| Formula | Symmetry | Method | Lowest principal unscreened plasma frequency [eV] |
|---|---|---|---|
| LaNi2Rh3 | P6/mmm | ML-r2SCAN | 4.5 |
| Sc8ZnC4 | C2/m | ML-r2SCAN | 1.0 |
| Fe5C3 | R-3m | ML-r2SCAN | 2.4 |
| Hf5Fe13Cu4 | Cmmm | ML-r2SCAN | 2.5 |
| Sr2AlLaO4 | P2/m | ML-r2SCAN | 1.1 |
| ZrRhPdAu | Pmmm | ML-r2SCAN | 2.5 |
| La2Mg6Al7GeAu4 | P-4m2 | ML-r2SCAN | 2.4 |
| Zn5HgAs | I4mm | ML-r2SCAN | 4.6 |
| Ba4AuIn3 | P4/mmm | ML-r2SCAN | 2.9 |
| Ba3Mg2In | P4/mmm | ML-r2SCAN | 2.7 |
| Mg5Zr | P-1 | ML-r2SCAN | 3.4 |
| BaScIn8Ag4 | Fmm2 | ML-r2SCAN | 3.2 |